# Predictions of a model fitted to DFT

According to ML-r2SCAN+rVV10, Y6Sn3Bi3Sb2Se6 (space group C2/m) has a minimum unscreened plasma energy over polarizations of 0.64 eV.